Calculated results with some random noise added

## diamond cubic Si, B substitutional neighboring a Ga substitutional
approximate HSE06 results
binding energy (positive if they attract) (B_Si(-1) + Ga_Si(-1) + h⁺ → B_Si–Ga_Si(-1)): -0.04 eV

## alpha-Al$_{2}$O$_{3}$ [R$\bar{3}$c], C-for-Al substitution neighboring a N-for-O substitution
approximate HSE06 results
remark: C_Al–N_O(-4) has rearranged away from the named sites; C_Al–N_O(-4) may not be converged; the host may rearrange around C_Al–N_O(-4); the host may rearrange around C_Al(-3)
binding energy (positive if they attract) (C_Al(-3) + N_O(-1) → C_Al–N_O(-4)): -0.32 eV

## zincblende SiGe, Sb-for-Si substitution neighboring O in an interstitial position, an ordered alloy
approximate HSE06 results
binding energy (positive if they attract) (Sb_Si(+1) + O_i(0) + 2 e⁻ → Sb_Si–O_i(-1)): 0.19 eV

## 2H-WS$_{2}$, Re-for-W substitution neighboring a S vacancy defect
approximate HSE06 results
remark: the donor level of Re_W is probably too deep
binding energy (positive if they attract) (between neutral defects): 1.57 eV

## cubic diamond (C), B substitutional neighboring interstitial C
approximate HSE06 results
binding energy (positive if they attract) (B_C(-1) + C_i(0) → B_C–C_i(-1)): 0.14 eV

## 4H-SiC, Be-for-Si substitution neighboring a Ge-for-Si substitution
approximate HSE06 results
binding energy (positive if they attract) (Be_Si(-1) + Ge_Si(0) → Be_Si–Ge_Si(-1)): -0.23 eV

## m-HfO$_{2}$, Nb-for-Hf substitution neighboring H in an interstitial position
approximate HSE06 results
binding energy (positive if they attract) (Nb_Hf(0) + H_i(+1) → Nb_Hf–H_i(+1)): 0.44 eV

## zinc-blende GaSb [F-43m], Zn on Ga's site next to Zn on Ga's site
approximate HSE06 results
binding energy (positive if they attract) (Zn_Ga(-1) + Zn_Ga(-1) → Zn_Ga–Zn_Ga(-2)): -0.09 eV